At the ML-r²SCAN+U level, a (010) slab of W₂NaAlO₈ (space group P1̄) (from the bulk band edges) shows an E_vac − E_VBM of 7.33 eV.

At the ML-DFT (r2SCAN) level, a (111) slab of GaIn₃SrS₇ (space group Pmm2) (from the bulk band edges) shows an E_vac − E_VBM of 6.29 eV.

According to ML-hybrid DFT (HSE06), a (100) slab of CuMgSe₂O₆ (space group C2/m) (from the bulk band edges) has an E_vac − E_VBM of 7.52 eV.

According to ML-r²SCAN+rVV10, the (010) surface of V2OF8 (space group P2/c) (from the bulk band edges) has an E_vac − E_VBM of 10.22 eV.

According to ML-DFT (r2SCAN), a (101) slab of InPt₂Hf₂Sb (space group I4̄2d) (from the bulk band edges) has an E_vac − E_VBM of 4.35 eV.

According to ML-hybrid DFT (HSE06), a (100) slab of Ga₂Fe₂Yb₂O₉ (space group Pbam) (from the bulk band edges) has an E_vac − E_VBM of 6.99 eV.

According to ML-DFT (r2SCAN), the (201) surface of Ca3Nb2O8 (space group C2/m) (from the bulk band edges) has an E_vac − E_VBM of 6.48 eV.

According to ML-hybrid DFT (HSE06), a (001) slab of CrSrSe₄ (space group Pnma) (from the bulk band edges) has an E_vac − E_VBM of 5.69 eV.

At the ML-DFT (r2SCAN) level, the (110) surface of CaHfS3 (space group Immm) (from the bulk band edges) shows an E_vac − E_VBM of 5.95 eV.

At the ML-hybrid DFT (HSE06) level, a (001) slab of vanadium dioxide chloride (space group Pnma) (from the bulk band edges) shows an E_vac − E_VBM of 9.10 eV.

At the ML-hybrid DFT (HSE06) level, the (100) surface of ScGeBO5 (space group C2/c) (from the bulk band edges) shows an E_vac − E_VBM of 8.18 eV.

According to ML-r²SCAN+U, a (100) slab of Mn₄B₆O₁₂Te (space group I4̄3m) (from the bulk band edges) has an E_vac − E_VBM of 6.79 eV.

At the ML-r²SCAN+rVV10 level, a (114) slab of V₃Ag₅O₁₀ (space group I4₁/a) (from the bulk band edges) shows an E_vac − E_VBM of 6.22 eV.

According to ML-DFT (r2SCAN), a (131) slab of GaIn₂Na₃O₆ (space group C2/m) (from the bulk band edges) has an E_vac − E_VBM of 5.46 eV.

According to ML-hybrid DFT (HSE06), a (100) slab of Hf₂Ca₃O₇ (space group Ccce) (from the bulk band edges) has an E_vac − E_VBM of 5.47 eV.

At the ML-r²SCAN+rVV10 level, a (11̄0) slab of C₂₈H₂₀CuN₆O₈S₂ (space group P1̄) (from the bulk band edges) shows an E_vac − E_VBM of 5.58 eV.

At the ML-hybrid DFT (HSE06) level, a (101̄1) slab of In₂BAs₃O₁₂ (space group P6₃/m) (from the bulk band edges) shows an E_vac − E_VBM of 9.14 eV.

According to ML-DFT (r2SCAN), a (010) slab of zinc diphosphide (space group Pna2₁) (from the bulk band edges) has an E_vac − E_VBM of 5.18 eV.

According to ML-hybrid DFT (HSE06), a (111̄) slab of K₂U₃O₂₀I₄ (space group C2/c) (from the bulk band edges) has an E_vac − E_VBM of 7.95 eV.

At the ML-hybrid DFT (HSE06) level, a (102) slab of Bi₂YS₄I (space group P4/mmm) (from the bulk band edges) shows an E_vac − E_VBM of 6.16 eV.

At the ML-DFT (r2SCAN) level, a (001) slab of Mg₄₁Ca₃Sb₂₆C₃ (space group P1̄) (from the bulk band edges) shows an E_vac − E_VBM of 4.24 eV.

At the ML-DFT (r2SCAN) level, a (010) slab of Ga₂MgSiO₆ (space group Cmcm) (from the bulk band edges) shows an E_vac − E_VBM of 8.29 eV.

At the ML-hybrid DFT (HSE06) level, a (100) slab of HfSi₂O₆ (space group C2/c) (from the bulk band edges) shows an E_vac − E_VBM of 9.61 eV.

According to ML-hybrid DFT (HSE06), a (112̄0) slab of GaZn₃O₃N (space group P3m1) (from the bulk band edges) has an E_vac − E_VBM of 6.51 eV.